Estimates from a network trained on simulations for real and hypothetical materials:

ML-DFT (r2SCAN) run on Zr2ZnN in P63/mmc finished: estimated E_gap = 0.00 eV